Machine-learning estimates, not calculations

[ML-predicted DFT (r2SCAN)] AlN (P63mc), Cd migration by the vacancy mechanism, wurtzite, on Al's site, paired with a vacancy of Al, charge -4: migration barrier = 2.42 eV